Estimated by a model fitted to DFT

At the ML-r2SCAN+rVV10 level, P6/mmm BaAg5(0001) on Pm-3m LaPb3(110) shows an ideal work of separation (W_sep) of 1.43 J m-2.

According to ML-r2SCAN+rVV10, a fcc Cu(111)/trigonal PtSe2(0001) stack has an ideal work of separation (W_sep) of 1.28 J m-2.

According to ML-r2SCAN+rVV10, Fm-3m NbN(100) on I-4 ZnAl2Se4(100) (remark: this method failed a lab check: work of separation) has an ideal work of separation (W_sep) of 0.61 J m-2.

According to ML-r2SCAN+rVV10, In(101) on an O-terminated PdCoO2(0001) (delafossite structure) substrate (remark: this method has passed no lab check, and failed one on pairs that react) has a separation work of 2.75 J m-2.

According to ML-r2SCAN+rVV10, I4/mmm SrGa4(112) on Im-3m K(110) has an ideal work of separation (W_sep) of 0.8 J m-2.

At the ML-r2SCAN+rVV10 level, a rhombohedral B13C2(0001)/cubic MgAl2O4(111) stack (remark: this method failed a lab check: work of separation) shows an ideal work of separation (W_sep) of 3.62 J m-2.

At the ML-r2SCAN+rVV10 level, an orthorhombic ZrGe2(010)/orthorhombic BaTiO3(010) stack (remark: this method failed a lab check: work of separation) shows an ideal work of separation (W_sep) of 1.58 J m-2.

At the ML-r2SCAN+rVV10 level, P6/mmm LaGa2(0001) on P6/mmm MgB2(10-11) shows an ideal work of separation (W_sep) of 1.97 J m-2.